Estimated by a model fitted to DFT

ML-estimated HSE06 run on monoclinic HfO2, Sn–Na complex (Sn_Hf–Na_i) (remark: shallow levels aren't counted) finished: transition level above valence band (+1/-1) = 4.26 eV
surrogate HSE06 run on wurtzite GaN (P6_3mc, #186), Lu–F complex (Lu_Ga–F_i) (remark: shallow levels aren't counted) finished: transition level above valence band (0/-1) = 0.64 eV
surrogate HSE06 run on monoclinic Ga2O3, Te–O complex (Te_O–O_i) (remark: shallow levels aren't counted) finished: transition level above valence band (+4/+3) = 0.91 eV
ML-predicted HSE06 run on β-Si3N4 (P63/m), Al on Si's site next to Zr on Si's site (remark: shallow levels aren't counted) finished: transition level above valence band (-2/-3) = 5.49 eV
ML-HSE06 run on alpha-quartz GeO2 (P3121), La on Ge's site next to a vacancy of O (remark: shallow levels aren't counted) finished: transition level above valence band (+2/+1) = 0.91 eV
surrogate HSE06 run on alpha-SnO (P4/nmm, #129), Be–Be complex (Be_Sn–Be_Sn) (remark: shallow levels aren't counted) finished: transition level above valence band (0/-1) = 0.52 eV
ML-predicted HSE06 run on rhombohedral perovskite LaAlO3, Li–Mn complex (Li_i–Mn_i) (remark: shallow levels aren't counted) finished: transition level above valence band (+5/+4) = 0.87 eV
ML-estimated HSE06 run on HfZrO4 (Pc), F on O's site next to Si on O's site, an ordered alloy (remark: shallow levels aren't counted) finished: transition level above valence band (+7/+5) = 2.09 eV
ML-predicted HSE06 run on cubic Sc2O3 (Ia-3, #206), Be–Cl complex (Be_Sc–Cl_O) (remark: shallow levels aren't counted) finished: transition level above valence band (-1/-2) = 5.61 eV
surrogate HSE06 run on c-In2O3, Ag–Ti complex (Ag_In–Ti_In) (remark: shallow levels aren't counted) finished: transition level above valence band (+2/+1) = 0.22 eV
ML-predicted HSE06 run on wurtzite AlN (P6_3mc, #186), Te–vacancy complex (Te_N–V_Al) (remark: shallow levels aren't counted) finished: transition level above valence band (+2/+1) = 1.42 eV
ML-HSE06 run on monoclinic ZrO2 (P21/c), Be on Zr's site next to Nb on Zr's site (remark: shallow levels aren't counted) finished: transition level above valence band (+2/+1) = 0.61 eV
estimated HSE06 run on hexagonal La2O3 (P-3m1, #164), Hf–Li complex (Hf_La–Li_i) (remark: shallow levels aren't counted) finished: transition level above valence band (0/-1) = 5.12 eV
ML-HSE06 run on diamond cubic Si (Fd-3m), Ag on Si's site next to interstitial Si (remark: shallow levels aren't counted) finished: transition level above valence band (0/-1) = 1.04 eV
ML-HSE06 run on α-Al2O3 (R-3c, #167), Cl–Cu complex (Cl_O–Cu_i) (remark: shallow levels aren't counted) finished: transition level above valence band (0/-2) = 8 eV
ML-predicted HSE06 run on 4H-SiC (P63mc), Ti on Si's site next to interstitial C (remark: shallow levels aren't counted) finished: transition level above valence band (0/-1) = 2.22 eV